Estimates, from a fitted model

For each compound: ML-estimated thermal conductivity [W/(m K)]; ML-estimated volume per atom [Å³]
CaBiPbS$_3$F: 0.9, 23.1
K2PdI6 (space group Pnma): 0.69, 38.0
neodymium pyrogermanate: 2.2, 13.26
YInPd: 13, 21.5
PtSn$_2$S$_4$: 2.7, 21.4
K$_2$Bi$_4$O$_7$: 1.6, 18.93
holmium(III) selenide: 2.0, 27.1
S$_3$Cl$_2$O$_{14}$: 2.0, 15.09
Cd$_3$(SCl)$_2$: 1.1, 23.8
In$_{0.97}$Ga$_{0.03}$N: 50, 15.23
Ca4MgGeP2N8: 3.6, 12.43
Co$_2$Se$_4$W: 2.7, 18.18
Na2MnO3: 3.1, 10.99
KYSiS$_4$: 1.6, 24.5
BeEu$_7$Se$_8$: 1.5, 27.9
Tb4Te3O3: 2.7, 22.1
Ge3As2: 6.7, 21.4
tellurium hexafluoride: 1.9, 15.23
Sc$_{0.11}$Al$_{0.89}$N: 10, 10.79
K$_2$Mn$_3$Se$_4$: 1.7, 26.4
H3RuAuC2N3O4: 2.4, 12.56
Sm$_2$Zr$_{1.3}$Ti$_{0.7}$O$_7$: 1.5, 13.04
cesium zinc trifluoride (space group Pm-3m): 2.8, 15.60
Ba$_3$La$_3$LuO$_9$: 1.3, 18.00
ErBiRh: 6.5, 21.9
Yb$_3$Fe$_5$O$_{12}$: 5.2, 11.75
DyTa$_6$HPd$_3$S$_{19}$: 2.1, 19.84
NaLuGa2Sb4S15: 1.1, 25.5
Sm$_6$Ga$_2$Sb$_2$Ru$_6$O$_{29}$: 1.9, 12.44
BaSiAs$_2$: 2.7, 27.1
Ba$_2$ZnO$_2$F$_2$: 1.7, 16.58
CuH$_2$: 5.9, 7.43